Estimates for ideal, clean interfaces

Compound, Theory, Remark, Result
film of WSi2(001) (I4/mmm) on ZnF2(100) (P42/mnm), ML-predicted r2SCAN+rVV10, this method failed a lab check: work of separation, work of separation (WoS) 1.7 J m⁻²
P63/mmc MoS2(0001) on R-3m Ca2AsI(0001), ML-predicted r2SCAN+rVV10, -, work of separation (WoS) 0.2 J m⁻²
film of ThIr5(0001) (P6/mmm) on Ta3B2(111) (P4/mbm), ML-predicted r2SCAN+rVV10, -, work of separation (WoS) 6 J m⁻²
P63/mmc NbSe2(0001) on Im-3m W(110), ML-predicted r2SCAN+rVV10, -, work of separation (WoS) 2 J m⁻²
film of TbTe(100) (Fm-3m) on TiSi(210) (Pnma), ML-predicted r2SCAN+rVV10, -, work of separation (WoS) 1.2 J m⁻²
film of LaCu2(10-11) (P6/mmm) on MgS(100) (Fm-3m), ML-predicted r2SCAN+rVV10, this method failed a lab check: work of separation, work of separation (WoS) 0.9 J m⁻²
P21/c BaO2H2(001) on Fm-3m BaF2(111), ML-predicted r2SCAN+rVV10, -, work of separation (WoS) 0.6 J m⁻²
film of Zr(0001) (P63/mmc) on Cr3C2(101) (Pnma), ML-predicted r2SCAN+rVV10, -, work of separation (WoS) 4.8 J m⁻²
Ba(110)/Nb2O5(111) (B-type pentoxide type) interface, ML-predicted r2SCAN+rVV10, this method failed a lab check: a work of adhesion's change between two substrates, interfacial cleavage energy 1.9 J m⁻²
TiAl(101)/Mo2C(110) (ζ-Fe2N type) interface, ML-predicted r2SCAN+rVV10, "this method has passed no lab check, and failed one on pairs that react", interfacial cleavage energy 3.9 J m⁻²
film of Ni3C(10-14) (R-3c) on MgV2O6(10-1) (C2/m), ML-predicted r2SCAN+rVV10, this method failed a lab check: work of separation, work of separation (WoS) 1.7 J m⁻²
P42/mnm IrO2(100) on Fm-3m VN(100), ML-predicted r2SCAN+rVV10, -, work of separation (WoS) 2.4 J m⁻²